Note: every value here is a machine-learned estimate of the named method's result; none was calculated or measured. Some random noise has been added.

For Pd(111) on orthorhombic perovskite-type SrSnO3(001) with an amount of H equivalent to 3/4 ML between them (remark: this method failed a lab check: a work of adhesion's change between two substrates), the ML-predicted r2SCAN+rVV10 relaxed work of separation (impurity left on the energetically preferred surface) is 1.2 J/m².
For a system consisting of a defect pair in fluorite CeO2 with an extra Hf atom between lattice sites next to interstitial Pt, the ML-predicted HSE06 binding energy (energy released when two neutral defects form a neutral pair) is 0.6 eV.
Question: For a single Ni atom replacing Si next to Be at a site normally held by Ge in SiGe, what is the complex binding energy (sum of the two neutral formation energies minus that of the neutral pair) in ML-predicted HSE06? Answer: 0.4 eV.
For interstitial S adjacent to one Pd atom in an interstitial position in silicon, we find the ML-predicted HSE06 pair binding energy (energy of the isolated neutral defects minus that of the neutral pair) to be about 0.9 eV.
Result for Sb on the Ge sublattice at the amorphous TiZrO4/Ge(001) interface (remark: an idealized interface; a learned potential made the glass), ML-predicted r2SCAN level, segregation energy per dopant atom: -0.4 eV.
